Properties predicted by machine learning (not simulated directly)

1. KSrCaYS₄ [#10], neutral S vacancy defect, S-rich: ML-r2SCAN+rVV10 energy of formation 5.31 eV
2. Sc₂FeRu₂Rh₃C₂ [#55]: ML-r2SCAN modulus of rigidity 106 GPa
3. ordered Rb₀.₅Li₀.₅GdS₂ [#63], Ce substitutional on Li: ML-HSE06 (remark: further charges may be stable) acceptor level (0/-) above Ev 3.07 eV
4. KLiTe (potassium lithium telluride) [#62], (210) surface plane: ML-r2SCAN+rVV10 ionization energy 4.58 eV